Learned estimates of DFT results for possibly hypothetical materials.

[ML-r²SCAN+rVV10 with HSE06 band edges] RbCuTe3 (P21/c, monoclinic), Cu self-interstitial (remark: further charges may be stable): charge-state transition level (+/0) referenced to the VBM = 0.82 eV
[ML-r²SCAN+rVV10 with HSE06 band edges] KErS2(0001)/BiOBr(001) interface (remark: 4f levels left out): E_v(KErS2) - E_v(BiOBr) = 3.17 eV
[ML-r²SCAN+rVV10 with HSE06 band edges] TlBr(100)/Ge(100) interface: E_v(TlBr) - E_v(Ge) = -1.56 eV
[ML-r²SCAN] La2AlN3 (C2/c, monoclinic), temperature: 300 K: isotopically pure lattice thermal conductivity = 3.3 W m-1 K-1
[ML-r²SCAN] Hg2Mn2Se7 (Fd-3m, cubic): shear modulus = 17.6 GPa
[ML-HSE] Mn2ScGaS5 (R3m, rhombohedral): predicted band-gap energy = 1.11 eV
[ML-r²SCAN] K3AlGa2Se6 (Cc, monoclinic): ε_∞ (r2SCAN) = 4.48
[ML-r²SCAN+rVV10] MgZrZn2 (P4/mmm): predicted band-gap energy = 0.00 eV
[an ML model of a learned potential] amorphous Si28Sb27S45: mass per unit volume = 2.91 g/cm^3
[ML-r²SCAN+rVV10 with HSE06 band edges] film of PrMg(110) on SrAl4O7(100) (remark: this method failed a lab check; 4f levels left out): Φ_Bn = 0.69 eV
[ML-r²SCAN+rVV10] Ba6SbN3 (P21/m, monoclinic): shear modulus = 12.4 GPa
[ML-r²SCAN] non-crystalline Co72Zr20W8 (remark: a learned potential made the glass): density (d) = 9.33 g/cm^3
[ML-r²SCAN+rVV10] CdIn2Cl6 (P312, trigonal): effective mass of holes = 2.22 mₑ
[ML-r²SCAN] BaZn9Al4(211) (I4/mcm, tetragonal): r²SCAN ΔE_ads(O) = -1.59 eV
[ML-r²SCAN+rVV10] Au(111) on a Sr-terminated SrHfO3(101) (orthorhombic perovskite structure) substrate (remark: this method failed a lab check): interfacial cleavage energy = 0.85 J m⁻²
[ML-r²SCAN] N47H53 glass (2.550 g/cm3) (remark: a learned potential made the glass): total dielectric constant (electronic + ionic) = 6.65